Compound  Symmetry  Theory  Remark  Result
junction between germanium and GaAs<sub>0.125</sub>P<sub>0.625</sub>Sb<sub>0.25</sub> on a (001) Ge substrate  -  ML-HSE06 + SOC  this method failed a lab check  valence band offset (first layer relative to the second layer) 0.44 eV
KLa(CO<sub>3</sub>)<sub>2</sub>  C2/c  ML-r2SCAN  -  estimated electronic band gap 4.98 eV